ML-r²SCAN+rVV10 with HSE06 band edges predicts that P4/nmm ThOS(001) on I-42d CuInSe2(101), fit 2 has a valence band offset of ThOS with respect to CuInSe$_2$ of -1.17 eV.

ML-r²SCAN+rVV10 with HSE06 band edges predicts that I41/a CaWO4(001) on Pnma BaCO3(101), fit 2 has a valence band offset of CaWO$_4$ with respect to BaCO$_3$ of -1.00 eV.

ML-r²SCAN+rVV10 with HSE06 band edges predicts that a film of rhombohedral Al$_6$Ge$_5$(10-11) on double perovskite Ca$_3$WO$_6$(010) has a valence band offset of Al$_6$Ge$_5$ with respect to Ca$_3$WO$_6$ of 3.97 eV.

ML-r²SCAN+rVV10 with HSE06 band edges gives a film of orthorhombic YF$_3$(010) on hexagonal MoTe$_2$(0001) a valence band offset of YF$_3$ with respect to MoTe$_2$ of -5.62 eV.

ML-r²SCAN+rVV10 with HSE06 band edges predicts that P63/mmc Al5C3N(0001) on R-3c Al2O3(0001), fit 2 has a valence band offset of Al$_5$C$_3$N with respect to Al$_2$O$_3$ of 2.66 eV.

ML-r²SCAN+rVV10 with HSE06 band edges predicts that a film of monoclinic Ag$_2$ZnSiO$_4$(010) on cubic GaP(100) has a valence band offset of Ag$_2$ZnSiO$_4$ with respect to GaP of -1.27 eV.

ML-r²SCAN+rVV10 with HSE06 band edges predicts that a film of monoclinic Ga$_2$O$_3$(100) on cubic RuGe(110) has a valence band offset of Ga$_2$O$_3$ with respect to RuGe of -3.32 eV.

ML-r²SCAN+rVV10 with HSE06 band edges gives a film of antiperovskite K$_3$AuO(100) on cubic CaSe(100) a valence band offset of K$_3$AuO with respect to CaSe of 0.34 eV.

ML-r²SCAN+rVV10 with HSE06 band edges gives Fm-3m LiCl(100) on P63/mmc Li3As(0001) a valence band offset of LiCl with respect to Li$_3$As of -4.58 eV.

ML-r²SCAN+rVV10 with HSE06 band edges predicts that P3121 Se(10-10) on Pnna GeAsSe(001) has a valence band offset of Se with respect to GeAsSe of 0.68 eV.

ML-r²SCAN+rVV10 with HSE06 band edges predicts that a film of tetragonal SmSF(001) on cubic TiCoSb(100) (remark: 4f levels left out) has a valence band offset of SmSF with respect to TiCoSb of -1.59 eV.

ML-r²SCAN+rVV10 with HSE06 band edges gives F-43m CdSe(110) on Fm-3m NiO(100) a valence band offset of CdSe with respect to NiO of 0.10 eV.

ML-r²SCAN+rVV10 with HSE06 band edges predicts that a film of cubic SrS(100) on tetragonal BaTiO$_3$(110) has a valence band offset of SrS with respect to BaTiO$_3$ of 1.71 eV.

ML-r²SCAN+rVV10 with HSE06 band edges predicts that a film of rhombohedral CaCN$_2$(11-20) on cubic NbRuSb(110) has a valence band offset of CaCN$_2$ with respect to NbRuSb of -2.37 eV.

ML-r²SCAN+rVV10 with HSE06 band edges predicts that a film of monoclinic LaNbO$_4$(110) on orthorhombic GeS(100) has a valence band offset of LaNbO$_4$ with respect to GeS of -1.87 eV.

ML-r²SCAN+rVV10 with HSE06 band edges gives a film of orthorhombic Si$_2$N$_2$O(010) on ferroelectric orthorhombic ZrO$_2$(100) a valence band offset of Si$_2$N$_2$O with respect to ZrO$_2$ of 1.37 eV.

ML-r²SCAN+rVV10 with HSE06 band edges gives Pm-3m KZnF3(110) on Fm-3m Li2O(111) a valence band offset of KZnF$_3$ with respect to Li$_2$O of -3.78 eV.

ML-r²SCAN+rVV10 with HSE06 band edges gives F-43m SiC(110) on Cmcm Ta3N5(110) a valence band offset of SiC with respect to Ta$_3$N$_5$ of 0.41 eV.

ML-r²SCAN+rVV10 with HSE06 band edges predicts that a film of orthorhombic Na$_3$AgO$_2$(110) on tetragonal AgGaS$_2$(101) has a valence band offset of Na$_3$AgO$_2$ with respect to AgGaS$_2$ of 0.44 eV.

ML-r²SCAN+rVV10 with HSE06 band edges gives a film of trigonal Mg$_4$Ta$_2$O$_9$(0001) on orthorhombic Ta$_3$N$_5$(001), lattice match 3 a valence band offset of Mg$_4$Ta$_2$O$_9$ with respect to Ta$_3$N$_5$ of -2.66 eV.

ML-r²SCAN+rVV10 with HSE06 band edges predicts that a film of hexagonal K$_3$As(0001) on tetragonal PrOI(001) (remark: 4f levels left out) has a valence band offset of K$_3$As with respect to PrOI of 3.61 eV.

ML-r²SCAN+rVV10 with HSE06 band edges predicts that a film of tetragonal BiOBr(001) on rhombohedral RbErO$_2$(10-11) (remark: 4f levels left out) has a valence band offset of BiOBr with respect to RbErO$_2$ of -2.30 eV.

ML-r²SCAN+rVV10 with HSE06 band edges predicts that a film of tetragonal AuI(001) on cubic CdSe(110), lattice match 3 has a valence band offset of AuI with respect to CdSe of 0.80 eV.

ML-r²SCAN+rVV10 with HSE06 band edges gives a film of fluorite CaF$_2$(110) on rhombohedral Ga$_2$O$_3$(01-12) a valence band offset of CaF$_2$ with respect to Ga$_2$O$_3$ of -2.25 eV.